Output of a DFT surrogate for possibly hypothetical materials (not first-principles results)

When amorphous SiO₂/HfO₂ with a dipole layer of As oxide (10.9×10¹⁴ cations/cm²) is calculated with ML-r2SCAN (remark: a learned potential made the glass; this method failed a lab check; the HfO2 is largely crystalline), the threshold voltage shift ΔVth is -0.442 V. When amorphous Hf88Y12 oxynitride with 50% N is calculated with ML-r2SCAN+rVV10 (remark: a learned potential made the glass), the ρ is 9.48 g/cm3. When Mn on Ca's site in CaZn2Sb2 (P-3m1) (in the growth that favours it most) is calculated with ML-r2SCAN+rVV10 with HSE06 band edges (remark: further charges may be stable), the defect formation enthalpy with the Fermi energy at midgap is 0.42 eV. We ran ML-r2SCAN on orthorhombic Rh₂GeAs (Pmc2₁, #26) and found that its ρ(300 K) is 32.9 micro-ohm cm.